Machine-learning estimates, not calculations

Compound & Functional & Remark & Ideal work of separation [J m-2] \\
\hline
monoclinic CuAl(10-1) grown on tetragonal Cu2ZnGeS4(110) & estimated r2SCAN+rVV10 & this method failed a lab check: work of separation & 1.21 \\
orthorhombic V2B3(010) grown on cubic SrMg(111) & estimated r2SCAN+rVV10 & - & 2.43 \\
cubic CdTe(110) grown on trigonal Si3N4(10-10) & estimated r2SCAN+rVV10 & - & 0.85 \\
Li(110)/Y2SiO5(−111) & estimated r2SCAN+rVV10 & this method failed a lab check: a work of adhesion's change between two substrates & 1.22 \\
B27-TiB(210) grown on hexagonal MoS2(0001) & estimated r2SCAN+rVV10 & this method failed a lab check: work of separation & 1.04 \\
orthorhombic SrSi6N8(010) grown on cubic Li2Te(111) & estimated r2SCAN+rVV10 & - & 0.72 \\
ZrSi2-type HfGe2(010) grown on cubic ThN(100) & estimated r2SCAN+rVV10 & - & 3.25 \\
δ-NbN(100) grown on rhombohedral CaCN2(01-12) & estimated r2SCAN+rVV10 & this method failed a lab check: work of separation & 0.97 \\
Pm-3m CsAu(100) on Fm-3m MgO(100) & estimated r2SCAN+rVV10 & - & 0.39 \\
hexagonal BaAg5(0001) grown on orthorhombic antiperovskite Sr3SiO(010) & estimated r2SCAN+rVV10 & this method failed a lab check: work of separation & 1.03 \\
C15 PrMg2(100) grown on tetragonal Ba3TiS5(001) & estimated r2SCAN+rVV10 & this method failed a lab check: work of separation & 1.05 \\
tetragonal Zr3Te(101) grown on hexagonal ZrB2(0001) & estimated r2SCAN+rVV10 & - & 4.86 \\
rhombohedral ZnPdF6(0001) grown on SiO2(101) [I-42d] & estimated r2SCAN+rVV10 & - & 1.34 \\
Pm-3m CuAu3(100) on Pm-3m CoGa(110) & estimated r2SCAN+rVV10 & - & 2.91 \\
cubic BaSnO3(110) grown on orthorhombic InS(100) & estimated r2SCAN+rVV10 & - & 0.64 \\
MAX-phase V2GaC(0001) grown on tetragonal FeNi(001) & estimated r2SCAN+rVV10 & - & 5.52 \\
hexagonal Tb(10-10) grown on rhombohedral AlF3(01-12) & estimated r2SCAN+rVV10 & this method failed a lab check: work of separation & 1.29 \\
Pbcn V2C(110) on Fm-3m Ag(111) & estimated r2SCAN+rVV10 & - & 2.9 \\
hexagonal SrAg5(0001) grown on GaSe(0001) [P63/mmc] & estimated r2SCAN+rVV10 & this method failed a lab check: work of separation & 0.58 \\
monoclinic NbTe2(20-1) grown on monoclinic Nb2Se(001) & estimated r2SCAN+rVV10 & - & 0.79 \\
trigonal Ti3O(10-10) grown on hexagonal Pt2B(0001) & estimated r2SCAN+rVV10 & - & 4.3 \\
cubic V3Sb(100) grown on tetragonal Ti5Si4(101) & estimated r2SCAN+rVV10 & - & 3.89 \\
cubic GaP(110) grown on tetragonal Dy2O2Te(103) & estimated r2SCAN+rVV10 & - & 0.78 \\
trigonal Sc2C(0001) grown on bcc Li(100) & estimated r2SCAN+rVV10 & - & 1.36 \\